Estimated by a model fitted to DFT

| formula | space group | system | functional | remark | result |
|---|---|---|---|---|---|
| beta-Si3N4 | P63/m | interstitial K next to interstitial vanadium (V, which isn't a vacancy) | surrogate HSE06 | shallow levels aren't counted | transition level below conduction band (+1/0) 1.85 eV |
| wurtzite ZnO | - | niobium atom occupying a zinc site next to a sodium interstitial | ML-predicted HSE06 | shallow levels aren't counted | CBM-referenced depth of ε(+4/+3) 1.41 eV |
| cubic Y2O3 | Ia-3 | As on O's site next to interstitial F | surrogate HSE06 | shallow levels aren't counted | +2/+1 level below the conduction band minimum 3.5 eV |
| 4H-SiC | - | vanadium interstitial defect adjacent to magnesium incorporated on the silicon sublattice | ML-estimated hybrid DFT (HSE06) | shallow levels aren't counted | transition level below conduction band (+1/0) 1.81 eV |
| zinc-blende SiGe | F-43m | cobalt atom at an interstitial site beside antimony substituting for silicon, an ordered alloy | ML-predicted HSE06 | shallow levels aren't counted | +1/0 transition level relative to the CBM (downward) 0.19 eV |
| zircon-type HfSiO4 | - | complex of one Sc atom in place of a host Si atom and P occupying one Si site at nearest-neighbour separation | surrogate HSE06 | shallow levels aren't counted | ε(+2/+1) measured down from the conduction band edge 7.15 eV |
| wurtzite GaN | P63mc | La on Ga's site next to P on N's site | ML-estimated HSE06 | shallow levels aren't counted | energy of the +4/+2 transition below the conduction band bottom 2.99 eV |
| alpha-Al2O3 | R-3c | Fe on the Al sublattice immediately neighbouring Hf on the Al sublattice | ML-predicted HSE06 | shallow levels aren't counted | distance of the +2/+1 level below the conduction band 7.42 eV |
| InGaZnO4 | P2/m | Ca_In-Ta_Zn complex, an ordered alloy | ML-predicted HSE06 | shallow levels aren't counted | depth of the +2/+1 level below the CBM 0.3 eV |
| diamond | - | interstitial Co beside a C_i interstitial | surrogate HSE06 | shallow levels aren't counted | transition level below conduction band (0/-1) 1.73 eV |
| monoclinic HfO2 | P21/c | nearest-neighbour configuration of W at a site normally held by Hf and a single Nb atom replacing Hf | ML-predicted HSE06 | shallow levels aren't counted | energy of the +2/+1 transition below the conduction band bottom 2.39 eV |
| MgO | Fm-3m | one La atom in place of a host Mg atom and Fe substituting for Mg side by side | ML-predicted HSE06 | shallow levels aren't counted | transition level below conduction band (+1/0) 1.06 eV |
| wurtzite AlN | P63mc | single Nb atom replacing Al in the first coordination shell of one Zn atom in place of a host Al atom | ML-HSE06 | shallow levels aren't counted | transition level below conduction band (+1/0) 2.09 eV |